The following values are all machine-learning estimates of the named functional's results, rather than calculations or measurements. Some random noise has been added.

Here the segregation energy for the Te_Si substitutional defect located at the SiGe(001)/amorphous ScTaO4 boundary (remark: an idealized interface; a learned potential made the glass) is given by ML-predicted r2SCAN as -2.2 eV.
This section concerns a substitutional In atom at the interface of Al on SiGe(110) (remark: an idealized interface), whose segregation energy (dopant energy at the best interface site minus that inside the semiconductor) in ML-predicted r2SCAN is about -0.9 eV.
When the NiAl(110)/HfSi2(101) (C49 structure) interface with 2.0 B atoms per square nanometre (remark: not checked against measurements) is treated with ML-predicted r2SCAN, the relaxed separation work is 2.4 J/m².
ML-predicted r2SCAN interfacial work of separation (both surfaces relaxed, impurity retained by the one that binds it more strongly) for CuPd(110) bonded to HfO2(101) (tetragonal zirconia structure) with 13.4 S atoms per square nanometre in between (remark: not checked against measurements): 0.2 J/m2.
Modelling the defect in silicon made by adding Zr at an interstitial site to a vacant site bordered by four Sb in substitutional positions with ML-predicted HSE06, one finds that the incremental binding energy (separate cluster and interstitial minus the combined complex, all neutral) is about 1.7 eV.
Next is the Pd_Si substitutional defect immediately neighbouring an interstitial Pt atom in Si (remark: all defects neutral), where ML-predicted HSE06 puts the pairwise binding energy at about 1.9 eV.
